amorphous Si4S88Te8 by ML-r2SCAN with HSE06's shift (remark: a learned potential made the glass; this method failed a lab check) → predicted optical band gap (Tauc) 1.88 eV
a-Sr$_{0.9}$Zr$_{0.1}$O$_{1.1}$/silicon heterojunction by ML-r2SCAN with hybrid band edges (remark: a learned potential made the glass; this method failed a lab check) → conduction band offset (insulator relative to the semiconductor) 0.93 eV
manganese (P4$_1$32), dilute Sn impurity by ML-r2SCAN → heat of solution with respect to the pure elemental solute -0.06 eV
(100)-oriented BiBa$_3$KTe$_2$ surface (Cc) by ML-RPBE → DFT-RPBE adsorption energy E$_{ads}$ of H 0.62 eV
(010)-oriented CrPt$_2$Si surface (Pmmm) by ML-r2SCAN → surface energy 1.61 J m⁻²
AlRhMnGe (F$\bar{4}$3m) by ML-HSE06 → predicted band-gap energy 0.00 eV
zinc(0001)/single-layer gallium telluride by ML-r2SCAN+rVV10 with HSE06 band edges (remark: this method failed a lab check) → electron injection barrier 0.61 eV
zirconium silicon telluride/single-layer WSi$_2$N$_4$ by ML-r2SCAN+rVV10 with HSE06 band edges (remark: this method failed a lab check) → electron injection barrier 1.90 eV
a-As$_{48}$Se$_{27}$Te$_{25}$ by ML-r2SCAN+rVV10 (remark: a learned potential made the glass) → formation energy E$_f$ 0.06 eV/atom
a-Sr$_{0.76}$Si$_{0.24}$O$_{1.24}$ by ML-r2SCAN with HSE06's shift (remark: a learned potential made the glass; this method failed a lab check) → predicted optical band gap (Tauc) 4.65 eV
AlSr$_2$GeP (P2$_1$/m), magnesium on the aluminum site by ML-r2SCAN+rVV10 with HSE06 band edges (remark: further charges may be stable) → (0/1−) charge transition level above the VBM 0.00 eV
Rh$_5$Pt$_3$Ir$_3$InSc (C2) by ML-r2SCAN → free-carrier plasma frequency 3.84 eV
In6Si10Bi4O35 (P21/c), (100) surface, from the bulk band edges by ML-HSE06 → ionization energy 7.92 eV
(111)-oriented MgCaSrAsP surface (C222$_1$) by ML-r2SCAN+rVV10 → ionization energy 3.62 eV
film of Ti$_3$Sb on silicon(110) by ML-r2SCAN with HSE06 band edges (remark: this method failed a lab check) → electron injection barrier 0.30 eV
Rb2Mo2SnO6 (P1) by ML-r2SCAN → average electron effective mass 1.85 mₑ
Al$_7$Au$_{16}$Tm$_6$ (Fm$\bar{3}$m) by ML-r2SCAN, quasi-harmonic to first order → direction-averaged linear expansion coefficient α$_L$(300 K) computed with the r2SCAN functional 13.5 ppm/°C
a-AlTmO$_3$/gallium nitride heterojunction by ML-r2SCAN with hybrid band edges (remark: a learned potential made the glass; this method failed a lab check; 4f levels left out) → conduction band offset (insulator relative to the semiconductor) 1.96 eV
2L-AcI$_3$ by ML-r2SCAN+rVV10 (remark: this method failed a lab check) → work of separation W$_{sep}$ 0.207 J m⁻²
interface of InGaAs (In fraction 0.5625) with In$_{0.4375}$Al$_{0.5}$Ga$_{0.0625}$As$_{0.75}$P$_{0.25}$ on In$_{0.125}$Al$_{0.8125}$Ga$_{0.0625}$As$_{0.5}$Sb$_{0.5}$(001) by ML-HSE06+SOC (remark: this method failed a lab check) → valence band step from the second layer to the first layer 0.27 eV
amorphous Zr55Ti31Cr14 oxynitride with 60% N by ML-r2SCAN+rVV10 (remark: a learned potential made the glass) → ρ 5.16 g cm⁻³
Lu$_4$Te$_3$W$_3$O$_{24}$ (P$\bar{4}$2$_1$m) by ML-r2SCAN, quasi-harmonic to first order → direction-averaged linear expansion coefficient α$_L$(300 K) computed with the r2SCAN functional 3.4 ppm/°C
Hg0.1875Mg0.8125S/GaAs0.625Sb0.375 on Hg0.125Mg0.875S(001) by ML-HSE06+SOC (remark: this method failed a lab check) → valence band step from the second layer to the first layer -2.30 eV
a-Si$_{0.59}$Al$_{0.26}$Y$_{0.15}$O$_{1.795}$ by ML-r2SCAN (remark: a learned potential made the glass) → energy of formation -3.09 eV/atom
a-Ti$_{0.63}$Ge$_{0.37}$O$_2$ by ML-r2SCAN with HSE06's shift (remark: a learned potential made the glass; this method failed a lab check) → predicted optical band gap (Tauc) 4.27 eV
tin (I4$_1$/amd), dilute Co impurity by ML-r2SCAN → heat of solution with respect to the pure elemental solute 1.30 eV
Ba4USn2MoO12 (I4/m) by ML-r2SCAN+U → hole effective mass m$_h$* 2.64 mₑ
amorphous Si42Na38Ge13Cu7 oxide by ML-r2SCAN with HSE06's shift (remark: a learned potential made the glass; this method failed a lab check) → predicted optical band gap (Tauc) 4.74 eV
tin(100) on a barium tungstate (001) substrate by ML-r2SCAN+rVV10 with HSE06 band edges → electron injection barrier 2.15 eV
Ba$_4$As (Fdd2) by ML-r2SCAN+rVV10 → formation energy from the elements -0.63 eV/atom
Ga$_2$CuAgO$_4$ (P$\bar{6}$m2), gold on the copper site by ML-r2SCAN with HSE06 band edges (remark: further charges may be stable) → (1+/0) charge transition level above the VBM 0.62 eV
sodium(110) on a dimolybdenum boride (101) substrate by ML-r2SCAN+rVV10 (remark: this method failed a lab check) → W$_{sep}$ 1.48 J m⁻²